Compound, Symmetry, System, Theory, Remark, Result
Zn9Ir2Y3(105) slab, Immm, -, an ML model of the study of adsorption in HSE06 (starting from r2SCAN's structures), -, CO adsorption energy (HSE06) -1.93 eV
V3Ta(001) slab, P4/nmm, -, ML-RPBE, -, RPBE E_ad(CO) -3.09 eV
"NbO on Si(111), with segregated Ca", -, -, ML-r2SCAN with HSE06 band edges, this method failed a lab check, Schottky barrier to the conduction band 0.34 eV
film of MgCu2-type ZrW2(100) on tetragonal SnO(001), -, -, ML-r2SCAN+rVV10 with HSE06 band edges, this method failed a lab check, Schottky barrier to the conduction band 0.01 eV
YSr2Se3, P-3m1, -, ML-r2SCAN+rVV10, -, plasma energy 3.08 eV
InK3Br4(103) slab, I4/mmm, -, ML-RPBE, -, RPBE-calculated hydrogen adsorption energy ΔE_H* 1.45 eV
calcium metaborate(IV), -, T/K = 300, ML-DFT-r2SCAN, -, phonon thermal conductivity of the isotopically pure crystal 2.69 W m-1 K-1
PbIn5S5, C2/m, "neutral S vacancy (VS), sulfur-rich environment", ML-DFT-r2SCAN, -, formation energy 1.66 eV
Ni47Si16As, I4/mmm, -, ML-DFT-r2SCAN, -, bulk elastic modulus 236 GPa
"junction between InP and Hg0.0625Cd0.9375S0.8125Se0.0625Te0.125, strained to Ga0.25Al0.75As (001)", -, -, ML-HSE06 + SOC, this method failed a lab check, conduction band offset E_c(Hg0.0625Cd0.9375S0.8125Se0.0625Te0.125) − E_c(InP) -0.41 eV
NbRh on GaN(000-1), -, -, ML-r2SCAN with HSE06 band edges, this method failed a lab check, Schottky barrier to the conduction band 0.60 eV
BaGeSi3O9, P-6c2, "La on Ba's site, in the growth that favours it most", ML-r2SCAN with HSE06 band edges, further charges may be stable, defect formation enthalpy with the Fermi energy at midgap 0.47 eV
Mn3Pt on amorphous HfO2, -, -, ML-DFT-r2SCAN, a learned potential made the glass, unrelaxed W_sep 2.38 J/m^2
NaV6S8, P2, (10-1) surface, ML-r2SCAN+rVV10, -, surface energy γ 0.71 J/m^2
Li2Tm7Mg2P5S14, Cc, -, ML-DFT-HSE06, 4f levels left out, estimated bandgap 1.98 eV
HfBe7Si9N18, P63/mmc, -, ML-DFT-r2SCAN, -, average electron effective mass 0.74 m₀
Lu5Y3N9, Cm, -, ML-DFT-r2SCAN, -, estimated bandgap 0.00 eV
Al5Ru8Ta3, P21/m, -, ML-DFT-r2SCAN, -, plasma energy 2.91 eV
Pb(100)/Sb2Te3 monolayer, -, -, ML-r2SCAN+rVV10, -, unrelaxed work of adhesion 0.40 J/m^2
Nb2PtS6 in bilayer form, -, -, ML-r2SCAN+rVV10, this method failed a lab check, work of adhesion 0.352 J/m^2
La2Hf4AgSn3, P-4m2, -, ML-DFT-r2SCAN, -, plasma energy 2.32 eV
BeSr2Ba2O5, Pmc21, -, "ML-r2SCAN+U, with HSE06's ε∞", -, ε(0) 17.2
Tl2B2Se7, C2/c, -, ML-r2SCAN+rVV10, -, average electron effective mass 0.75 m₀
Rh9Os3Se4, C222, -, ML-DFT-r2SCAN, -, average linear thermal expansivity at room temperature 8.7 ×10⁻⁶ K⁻¹